# Learned estimates of DFT results for known or invented materials (not simulated directly)

[ML-r2SCAN+rVV10 with HSE06 band edges] bismuth ferrite (112̄0) (R3c) with a neodymium scandate (001) (Pnma) overlayer (remark: 4f levels left out): valence-band edge of NdScO₃ above that of BiFeO₃ = -0.72 eV
[ML-DFT-r2SCAN] Al3Os on amorphous HfO2 (remark: a learned potential made the glass): work per unit area to separate the interface without relaxation = 2.22 J m-2
[ML-r2SCAN+rVV10] bilayer HgPSe3 (remark: this method failed a lab check): work of separation = 0.272 J m-2
[ML-PBEsol+SOC] In5Bi35Sb28Te8As4 [P1]: intrinsic resistivity at 300 K = 103 μΩ-cm
[ML-r2SCAN+rVV10] Na(110) on Ta-ended TaB2(0001) (aluminium diboride structure) (remark: this method failed a lab check): work of separation = 1.52 J m-2
[ML-DFT-r2SCAN] Mo₃Mn [P4/mmm], (214)-oriented surface: electron work function = 4.01 eV
[ML-DFT-r2SCAN] InAg₂Ta₂ [I4/mmm], neutral vacant silver site (VAg), Ag-rich: formation enthalpy = 0.83 eV
[ML-r2SCAN+rVV10] amorphous Sb51Ga25Al24 oxide (remark: a learned potential made the glass): gravimetric density = 5.32 g cm⁻³
[ML-PBE0] Al₂GaSiHO₆ [P6₃], neutral vacant oxygen site (VO), O-rich: formation enthalpy = 5.29 eV
[ML-DFT-HSE06] amorphous Al55La27Ge18 oxide (remark: a learned potential made the glass): predicted electronic band gap taking tail states into account = 5.21 eV
[ML-r2SCAN with HSE06 band edges] ordered Mg₀.₂Zn₀.₈S [P3m1], lithium dopant on a magnesium site (LiMg) (remark: further charges may be stable): trap level Et − Ev (0/-) = 0.45 eV
[an ML model of a dielectric-dependent hybrid+SOC] β-Ga₁.₅In₀.₅O₃/β-In₀.₅Al₀.₅GaO₃ interface, coherently strained to (010)-oriented β-Al₁.₅In₀.₂₅Ga₀.₂₅O₃ (remark: this method failed a lab check): conduction-band edge of β-Al₀.₅In₀.₅GaO₃ above that of β-In₀.₅Ga₁.₅O₃ = 0.40 eV
[ML-HSE06 with spin-orbit coupling] Ge₂As₂S₅ [P2₁/c]: predicted electronic band gap = 2.24 eV
[ML-DFT-r2SCAN] Ca4ScNb3O12 [Im-3m], (100) surface: electron work function = 2.36 eV
[ML-DFT-r2SCAN] Be₂₁Si₅GeN₂₂ [P4₂/nnm]: modulus of rigidity = 198 GPa
[ML-r2SCAN with HSE06's shift] amorphous Ge₀.₂As₀.₀₄Te₀.₃₃S₀.₄₃ (remark: a learned potential made the glass; this method failed a lab check): predicted band gap energy by the Tauc method = 1.07 eV